ML estimates for materials that may not exist.

Q: What does ML-HSE06 with spin–orbit coupling give for the InAs$_{0.1875}$P$_{0.8125}$/Al$_{0.9375}$Ga$_{0.0625}$Sb interface grown on GaAs(001) (remark: this method failed a lab check)?
A: The E$_{c}$(Al$_{0.9375}$Ga$_{0.0625}$Sb) - E$_{c}$(InAs$_{0.1875}$P$_{0.8125}$) is 0.25 eV.

Task: estimate the ML-r²SCAN with HSE06 band edges result for Au$_{3}$Cu/diamond (100) (remark: this method failed a lab check).
Answer: electron barrier height 4.37 eV

Task: estimate the ML-r²SCAN with hybrid band edges result for a-Dy$_{0.6}$Hf$_{0.4}$O$_{1.46}$N$_{0.16}$/4H-SiC (remark: a learned potential made the glass; this method failed a lab check; 4f levels left out).
Answer: E$_{c}$(Dy$_{0.6}$Hf$_{0.4}$O$_{1.46}$N$_{0.16}$) - E$_{c}$(4H-SiC) 0.26 eV

Task: estimate the ML-r²SCAN result for the (031) surface of Ca2LaTi3N6 (Pmmn).
Answer: work function Φ 2.64 eV

Task: estimate the ML-HSE06+D3 result for Rb7AsTe2 (Cmcm).
Answer: predicted E$_{gap}$ 0.92 eV

Q: What does ML-r²SCAN+rVV10 give for Al$_{2}$O$_{3}$/TiO$_{2}$-doped Y$_{2}$O$_{3}$ glass (9.7 mol% Al$_{2}$O$_{3}$ and 5.8 mol% TiO$_{2}$) (remark: a learned potential made the glass)?
A: The density is 4.95 g/cc.

Task: estimate the ML-PBEsol result for the (1 0 2) Gd$_{5}$Zn$_{9}$In$_{6}$ surface (#59).
Answer: work function Φ 3.88 eV

Q: What does ML-r²SCAN+rVV10 give for amorphous Si52Mg48 oxynitride with 15% N (remark: a learned potential made the glass)?
A: The elastic modulus (E) is 114 GPa.

Task: estimate the ML-HSE06 result for CsLuSnBi$_{2}$Cl$_{12}$ (#167).
Answer: predicted E$_{gap}$ 3.82 eV

Q: What does ML-r²SCAN give for AuPb$_{3}$/4H-SiC (0001)?
A: The interface energy is 1.81 J m-2.

Task: estimate the ML-HSE06 result for GdBSe3 (Pna21).
Answer: predicted E$_{gap}$ 2.66 eV

Q: What does ML-HSE06 give for the (11-20) surface of Tb3NiYS7 (P63) (from the bulk band edges) (remark: 4f levels left out)?
A: The E$_{vac}$ − E$_{VBM}$ is 5.13 eV.

Task: estimate the ML-r²SCAN+rVV10 on a learned potential's paths result for interstitial Y ($\mathrm{Y_{i}}$) diffusion in Y$_{2}$SeS$_{2}$ (#71) (ion charge: 3, path: the easiest).
Answer: E$_{m}$ 1.89 eV

Task: estimate the ML-r²SCAN+rVV10 result for SnO$_{2}$-SiO$_{2}$ glass (31 mol% SiO$_{2}$, balance SnO$_{2}$) (remark: a learned potential made the glass).
Answer: density 5.14 g/cc

Q: What does ML-r²SCAN+rVV10 with HSE06 band edges give for Fm-3m PbS(100) on Pm-3m TlCl(110)?
A: The E$_{v}$(PbS) - E$_{v}$(TlCl) is 1.53 eV.

Q: What does ML-HSE06 give for the (21-30) surface of CuBr (P63mc) (from the bulk band edges)?
A: The E$_{vac}$ − E$_{VBM}$ is 5.90 eV.

Q: What does ML-r²SCAN+rVV10 give for Tl (0001)/OsO$_{2}$ (110) (remark: this method failed a lab check)?
A: The interfacial cleavage energy is 1.53 J m-2.

Task: estimate the ML-HSE06 on a learned potential's paths result for migration of the As vacancy in VAs$_{4}$ (#15) (path: the easiest).
Answer: E$_{m}$ 0.47 eV

Q: What does ML-r²SCAN+rVV10 give for the MoP (0001) (P-6m2)/LaCuOS (001) (P4/nmm) interface (remark: this method failed a lab check)?
A: The work of separation (WoS) is 2.75 J m-2.

Q: What does ML-HSE06 give for La replacing Cu in CaCuMgVSe$_{4}$ (#1) (remark: further charges may be stable)?
A: The (0/1-) level relative to the valence band maximum is 1.41 eV.

Task: estimate the ML-HSE06 with spin–orbit coupling result for Si0.625Ge0.25Sn0.125/Si on Si0.75Ge0.25(001) (remark: this method failed a lab check).
Answer: E$_{c}$(Si) - E$_{c}$(Si$_{0.625}$Ge$_{0.25}$Sn$_{0.125}$) -0.21 eV

Q: What does ML-HSE06 with spin–orbit coupling give for GaSb/In0.6875Al0.3125As on InP(001) (remark: this method failed a lab check)?
A: The E$_{v}$(GaSb) - E$_{v}$(In$_{0.6875}$Al$_{0.3125}$As) is 0.98 eV.

Task: estimate the ML-r²SCAN result for Zn2MoO5 (P21212).
Answer: hole mass 3.7 m_e

Q: What does ML-r²SCAN+rVV10 with HSE06 band edges give for Ni (111)/ZnGa$_{2}$O$_{4}$ (001)?
A: The electron barrier height is 1.24 eV.